Values estimated by a neural network for real and hypothetical materials (not calculations):

amorphous Mo70La15Al8Si7 oxynitride with 89% N by ML-r²SCAN (remark: a learned potential made the glass) → static dielectric constant 22
amorphous Zr₃₀.₇Hf₂.₇O₆₆.₇ by ML-r²SCAN (remark: a learned potential made the glass) → static dielectric constant 24
amorphous Ta₂₅.₁Y₃.₃Ga₁.₅O₇₀.₁ by ML-r²SCAN (remark: a learned potential made the glass) → static dielectric constant 18
amorphous CoIrH (atomic ratio Co:Ir:H = 63:11:26, density 1.426 g/cm³) by ML-r²SCAN (remark: a learned potential made the glass) → static dielectric constant 12
amorphous Al₂₃Ti₈.₄La₆.₉O₆₁.₇ by ML-r²SCAN (remark: a learned potential made the glass) → static dielectric constant 15
amorphous Si55Al31Ca14 oxynitride with 42% N by ML-r²SCAN (remark: a learned potential made the glass) → static dielectric constant 9
amorphous Li79Nb16Ag5 oxide by ML-r²SCAN (remark: a learned potential made the glass) → static dielectric constant 12
amorphous GaSbTeSe (atomic ratio Ga:Sb:Te:Se = 16:19:45:20) by ML-r²SCAN (remark: a learned potential made the glass) → static dielectric constant 28
amorphous W₁₈.₅Si₈.₇O₇₂.₈ by ML-r²SCAN (remark: a learned potential made the glass) → static dielectric constant 8
amorphous Zr₂₅.₅Nb₄.₃La₃.₃O₆₆.₈ by ML-r²SCAN (remark: a learned potential made the glass) → static dielectric constant 24
amorphous Ta42Si36Hf22 oxide by ML-r²SCAN (remark: a learned potential made the glass) → static dielectric constant 11
amorphous Te₁₇Nb₁₁Ti₃.₅O₆₈.₅ by ML-r²SCAN (remark: a learned potential made the glass) → static dielectric constant 25